Output of a DFT surrogate for materials that may not exist (not simulated directly):

With ML-r2SCAN+U, we obtain for Tl3TeO3 in P-1 a formation energy of -0.85 eV/atom.
With ML-r2SCAN+rVV10, we obtain for monolayer GaSe on Ta(110) a unrelaxed work of separation of 4.20 J/m².